Estimates, from a fitted model

ML-estimated E_g [electron-volts]
Mg0.89Zn0.11TaS3 is 0.9
Cd2S3O8 is 4.8
Mg3As is 1.0
Mg2CdZn2Se5 is 2.9
Sr0.81Cu0.19Se is 2.3
Ca3Ag2(SnSe4)2 is 1.6
Ag0.05Fe0.95F2 is 5.4
Au2PdI8 is 0.8
Tl2Pd2S7 is 1.3
P0.8As1.2O5 is 4.7
Sr3FeS4Cl is 1.6
Ti2In6Hg12Br15 is 1.8
CaZrO0.4S2.6 is 2.4
KCdBPtO4 is 2.3
Ba2.76Sr0.24Cr2O8 (space group No. 166) is 1.0
TlIr5S8 is 0.8
CuRb(PSe4)2 is 1.7
CaCo3O6 is 1.2
GaSnAgSe4 is 1.6
Cs2W2Se2O11 is 3.8
NiO2 is 1.0
Pr3Si2BrO8 (space group C2/c) is 5.6
SbI0.76O0.24 is 1.1
Ca3Fe2O5Br2 is 2.0
Tb4InSbO8.91S0.09 is 3.5
KSb(BiO4)2 is 2.2
Na2Hg(GeSe3)2 is 2.2
Cs2Li1.5TiCu0.5Se4 is 2.0
La(InTe2)3 is 0.69
BaHgSe1.88Te0.12 is 1.5
ZnGeCoPbSe5 is 1.3
FeNb2NO5 is 1.4